SrNiC in C2/m, (131) surface by ML-r2SCAN => surface energy σ 0.82 J/m²